A fitted model's guesses

Calculations on a Ti (101̄0)/CuPN₂ (101) junction, coincidence cell 2 with ML-r2SCAN+rVV10 (remark: this method failed a lab check) yield an interfacial work of separation of 5.0 J m-2.
Calculations on a neutral V_Os center in Os₂Nb₄N (space group #227) (Os-rich) with ML-r²SCAN yield an E_form of 1.8 eV.
Calculations on Sm₄B₂O₉ (space group #60) with ML-r²SCAN yield a CBM effective mass of 1.3 m0.
With ML-r²SCAN, we obtain for amorphous Si60B26Ge9Zr5 oxide (remark: a learned potential made the glass) a static relative permittivity of 4.2.
With ML-HSE06 + spin-orbit coupling, we obtain for In0.8125Al0.1875As0.5Sb0.5/In0.9375Al0.0625P on InAs0.9375Sb0.0625(001) (remark: this method failed a lab check) a ΔEc (In₀.₉₃₇₅Al₀.₀₆₂₅P relative to In₀.₈₁₂₅Al₀.₁₈₇₅As₀.₅Sb₀.₅) of 0.0 eV.
Calculations on the (100) surface of Ti4Zn2N (space group Fd-3m) with ML-r²SCAN yield a work function of 3.9 eV.
Calculations on MnGa32Cu15Ge6Pd4 (space group P21) with ML-r²SCAN yield an E_f of -0.1 eV/atom.
With ML-GGA-PBEsol, we obtain for TiY₅N₅ (space group #12) an intrinsic resistivity at 300 K of 38 μΩ cm.